# Estimates from a network trained on simulations for materials that may not exist

MgV$_{2}$Ir$_{3}$Sb$_{3}$ (Imm2) by ML-r2SCAN meta-GGA => estimated band gap 0.6 eV
Ge–InP heterointerface, strained to Al$_{0.25}$Ga$_{0.75}$Sb (110) by ML-HSE06 with spin–orbit coupling (remark: this method failed a lab check) => hole barrier from the first layer into the second 0.9 eV
Nb$_{2}$VAlB$_{8}$ (P6/mmm) by ML-r2SCAN meta-GGA => plasma frequency 4.9 eV
FeF$_{2}$(110) grown on rhombohedral LaAlO$_{3}$(10-14), fit 2 by ML-r2SCAN+rVV10 (remark: this method failed a lab check) => work of separation 2.0 J/m²